Estimates, from a fitted model

# ML-estimated T_m [kelvin]; ML-estimated thermal conductivity κ [W/(m K)]; ML-estimated bulk modulus B [GPa]; ML-estimated formation enthalpy [eV per atom]; ML-estimated atomic volume [Å³]
Pt5Ti is 1899, 25.0, 252, -0.54, 14.99
CoKCl3 is 735, 1.18, 22.1, -1.56, 24.3
Be13Ca is 1710, 55, 100, -0.07, 9.91
Nb2Ba4O9 is 1969, 1.84, 72, -3.17, 17.85
K2SeS4 is 567, 1.04, 15.9, -0.71, 27.5
SnNi2 is 1326, 29.7, 156, -0.23, 13.53
hexagonal EuSi5 (No. 191) is 1280, 8.6, 84, -0.28, 19.28
CoH is 1113, 36.9, 196, 0.01, 6.49
Hf3Ba5F22 is 1204, 1.77, 54, -4.18, 14.83
Tl4Sc2Se3O15 is 1117, 1.29, 49.5, -1.56, 15.67
Ti1.5Mn1.5 is 1671, 23.3, 128, -0.27, 14.03
CoCu7 is 1187, 115, 145, 0.05, 11.77
DyKH4 is 1039, 3.53, 31.1, -0.51, 14.51
ClF (Fdd2) is 174, 1.70, 7.7, -0.49, 20.2
InSr is 1118, 17.4, 28.6, -0.50, 33.9
RbBi is 823, 0.86, 14.9, -0.44, 43.5